Estimated by a model fitted to DFT

{"compound": "Cmc21 BaZnF4(010) on Fd-3m Ge(100)", "method": "surrogate r2SCAN+rVV10", "W_sep [J/m^2]": 0.31}
{"compound": "cubic ZrB12(110) on top of hexagonal NbSe2(0001)", "method": "surrogate r2SCAN+rVV10", "W_sep [J/m^2]": 1.62}
{"compound": "rhombohedral RbLaS2(0001) on top of rhombohedral Ga2O3(0001)", "method": "surrogate r2SCAN+rVV10", "W_sep [J/m^2]": 0.48}
{"compound": "A15 Cr3Si(100) on top of hexagonal Ti2AlC(0001)", "method": "surrogate r2SCAN+rVV10", "W_sep [J/m^2]": 4.8}
{"compound": "cubic RhSi(100) on top of tetragonal Sn(100)", "method": "surrogate r2SCAN+rVV10", "W_sep [J/m^2]": 1.53}
{"compound": "orthorhombic Pd2B(110) on top of rutile-type RuO2(100)", "method": "surrogate r2SCAN+rVV10", "W_sep [J/m^2]": 1.35}
{"compound": "hexagonal PdTe(10-10) on top of rhombohedral Sb2Te2Se(0001)", "method": "surrogate r2SCAN+rVV10", "remark": "this method failed a lab check: work of separation", "W_sep [J/m^2]": 0.28}
{"compound": "tetragonal Mn2Au(001) on top of cubic Ba3SnO(100)", "method": "surrogate r2SCAN+rVV10", "W_sep [J/m^2]": 1.62}